Formula	Symmetry	Case	Theory	Remark	Result
Li2ZnSeS	#160	N-on-S substitution (N_{S}), in the growth that favours it most	ML-r2SCAN with HSE06 band edges	further charges may be stable	formation energy with Fermi level in mid gap 1.77 eV
CsRbRu2O8	C2/m	interstitial H	an ML model of the study of a defect (r2SCAN, against HSE06's band edges)	further charges may be stable	defect's formation energy in mid-gap, under the growth that favours it 0.50 eV
Li3AgAu2Ga6O12	#162	Al-on-Ga substitution (Al_{Ga})	an ML model of the study of a defect (r2SCAN, against HSE06's band edges)	further charges may be stable	defect's formation energy in mid-gap, under the growth that favours it -0.01 eV
Ba2GeSb4S10	P42/mbc	Se on Sb's site, in the growth that favours it most	ML-r2SCAN+rVV10 with HSE06 band edges	further charges may be stable	formation energy with Fermi level in mid gap 0.92 eV